Sr2ZnZrS5 (Cmc21, No. 36) by ML-HSE06 hybrid DFT → estimated E_gap 1.80 eV
CdGa4P4Te (Cm) by ML-HSE06 hybrid DFT → ΔH_f -0.43 eV atom⁻¹
La2HfO5 (Pnma, No. 62) by ML-r2SCAN+U (remark: without LO-TO splitting) → highest optical phonon frequency at Γ 737 cm⁻¹
Y3Zr4NbN4 (P1, No. 1) by ML-r2SCAN meta-GGA → ΔH_f -1.29 eV atom⁻¹
ScPdAs (I4/mmm, No. 139), (001) surface plane by ML-r2SCAN meta-GGA → work function 3.40 eV
MgS/ZnTe0.5625S0.4375 heterojunction, strained to ZnSe (110) by ML-HSE06 + SOC (remark: this method failed a lab check) → conduction band lineup (second layer measured from the first layer) -0.20 eV
Ce12PrEr3Si8 (I-4m2, No. 119) by ML-GGA-PBEsol → ρ(300 K) 189 μΩ-cm
FeC6N6H4 (P21/c, No. 14) by ML-r2SCAN+rVV10 → estimated E_gap 3.36 eV
PbMg(TeO3)2 (P212121), (101) surface, from the bulk band edges by ML-HSE06 hybrid DFT → ionization energy 6.47 eV
Si/Ga0.25Al0.75P heterojunction, strained to Si0.5Ge0.5 (001) by ML-HSE06 + SOC (remark: this method failed a lab check) → valence band lineup (first layer measured from the second layer) 0.56 eV
Cs2PoS2 (Cmc21, No. 36), (010) surface plane by ML-RPBE → adsorption energy of atomic hydrogen at the GGA-RPBE level 0.49 eV
CsCu3S2 (P-3m1, No. 164), Vac_S^{0}, S-rich by ML-r2SCAN+rVV10 → energy of formation 3.17 eV